# Output of a DFT surrogate (not calculations)

Compound	Space group	Functional	Formation energy [eV per atom]
Rb10Hf2TeO12	P-1	ML-DFT-r2SCAN	-2.0